Estimates, from a fitted model

# ML-estimated bandgap [electronvolts]; ML-estimated Debye temperature [K]
Ca3Te2MoO10: 3.76 330
NiGeIrS4: 1.09 330
scandium strontium gallium telluride ScSr2GaTe5 [Cmc2_1, orthorhombic]: 1.04 190
Tl2Cr0.03Lu0.97AlTe4: 1.02 140
Al0.64In0.1235Sn0.0065Ga0.23N: 4.08 710
Cs3Sb0.1Bi1.9Cl9: 3.08 140
MgHP0.9As0.1O4: 7.32 620
tin iridium oxide Sn3Ir2O3: 0.87 280
Sc2P2.8Ta0.2N7: 3.61 710
KZn2LaCl2O3: 4.91 270
sodium tin nitride NaSn2N3: 1.82 440
Ag2InAl0.3Ga0.7Te4: 1.26 170
CdF1.92H0.08: 6.54 310
GaAs0.4Sb0.6: 0.72 290
niobium fluoride Nb3F8: 1.35 340
neodymium indium gallium sulfide NdIn2.95Ga0.05S6: 1.18 270